At the ML-r²SCAN+rVV10 level, HgS4Y2 (100) (I-4m2, #119) shows a surface energy of 0.7 J/m2.